Estimates, from a fitted model

# ML-estimated fundamental gap [electron volts]
Ca2.25Ba0.75P2: 2.07
C0.95Ge0.05O2 (Pa-3): 7.90
ZnBaSeS (No. 63): 3.03
TlGeBiSe4: 0.97
AgMnAsO4: 2.87
Na0.6Rb0.4YS2: 3.89
AlSbTb4Te9: 0.64
K0.94Cu0.06EuPSe4: 1.91
Cd0.7Hg0.3PSe3: 2.09
ZnAg0.04SnCu1.96Se4: 1.00
NiP2O6: 5.00
ScYCsF6: 6.44
Re2Nd3V6N3O31: 2.53
Ge0.2Si0.8S2: 3.55
Ti0.9Ge0.1O2: 3.23
BaCuSe2: 1.07